Estimated by a model fitted to DFT

Crystal; Method; Remark; Work of separation [J m-2]
P63/mmc MgMoN2(0001) on P63/m Si3N4(10-10); ML-r²SCAN+rVV10; -; 3.38
Fd-3m Si(110) on Fddd BaAu2P4(001); ML-r²SCAN+rVV10; -; 1.79
pyrochlore Bi2Ir2O7 (110) on orthorhombic BaZnF4 (010); ML-r²SCAN+rVV10; this method failed a lab check: work of separation; 0.68
orthorhombic FeAl3Si2 (001) on cubic CsCl (110); ML-r²SCAN+rVV10; this method failed a lab check: work of separation; 0.59
hexagonal Ti2GaC (0001) on cubic TiIr3 (111); ML-r²SCAN+rVV10; -; 5.69
cubic MgSe2 (100) on hexagonal BeO (11-20); ML-r²SCAN+rVV10; -; 0.43
SrMoO4 (001) (scheelite structure) with a NiAl (110) overlayer; ML-r²SCAN+rVV10; this method failed a lab check: a work of adhesion's change between two substrates; 0.56
P4/mmm TiAl(101) on Pbca HfO2(001); ML-r²SCAN+rVV10; this method failed a lab check: work of separation; 2.16
cubic Ir3Ge7 (110) on MAX-phase V2GaC (0001); ML-r²SCAN+rVV10; -; 4.12
tetragonal TaAs (101) on rhombohedral Bi (01-12); ML-r²SCAN+rVV10; -; 1.61
Ti-terminated CaTiO3 (010) (orthorhombic perovskite structure) with an Al (111) overlayer; ML-r²SCAN+rVV10; this method failed a lab check: a work of adhesion's change between two substrates; 1.46
P6/mmm ThNi2(0001) on Pnnm Zr2Se(100); ML-r²SCAN+rVV10; -; 3.04
cubic LaMg (110) on orthorhombic Nb3B4 (001); ML-r²SCAN+rVV10; -; 3.16
hexagonal Nd (0001) on TiSi2 (010) [Fddd]; ML-r²SCAN+rVV10; -; 2.62
monoclinic HfS3 (001) on trigonal Cs2PtC2 (10-10); ML-r²SCAN+rVV10; -; 0.38
cubic GeTe (111) on wurtzite-stannite Cu2MgSiS4 (010); ML-r²SCAN+rVV10; -; 0.37
tetragonal CuAlS2 (110) on rhombohedral ZnTiO3 (10-14); ML-r²SCAN+rVV10; -; 1.25
cubic GeTe (110) on orthorhombic Rh2O3 (001); ML-r²SCAN+rVV10; -; 1.45
Pm-3m YbIn(111) on P63mc GaN(10-10); ML-r²SCAN+rVV10; this method failed a lab check: work of separation; 1.65
Pb(111) on HfO2(111) (baddeleyite structure); ML-r²SCAN+rVV10; this method failed a lab check: a work of adhesion's change between two substrates; 0.46
hexagonal Ru2B3 (10-10) on cubic RuAl (110); ML-r²SCAN+rVV10; -; 4.97
SiC (10−10) (4H structure) with a V (110) overlayer; ML-r²SCAN+rVV10; this method failed its lab check; 4.53
cubic YPd3 (111) on SiO2 (101) [P41212]; ML-r²SCAN+rVV10; this method failed a lab check: work of separation; 2.55
tetragonal SrNb4O6 (001) on trigonal Ta2C (01-11); ML-r²SCAN+rVV10; -; 1.99
P63/mmc LaSeF(0001) on R-3m Al4C3(0001); ML-r²SCAN+rVV10; -; 0.86
α-Zn2SiO4 (11-20) on trigonal Ge2As2Te5 (0001); ML-r²SCAN+rVV10; -; 0.45
Pnma AlO2H(100) on Pnnm CaBr2(010); ML-r²SCAN+rVV10; -; 0.48
cubic BaZrO3 (110) on cuprite Cu2O (110); ML-r²SCAN+rVV10; -; 1.65
α-W (110) on Chevrel-phase Mo3Te4 (10-11); ML-r²SCAN+rVV10; -; 2.13
TaN (10-10) [P-6m2] on tetragonal LaCuOS (001); ML-r²SCAN+rVV10; this method failed a lab check: work of separation; 1.27
trigonal Ti6O (0001) on D03 LaMg3 (111); ML-r²SCAN+rVV10; -; 2.72
tetragonal Mo2N (001) on orthorhombic NbB (010); ML-r²SCAN+rVV10; -; 4.23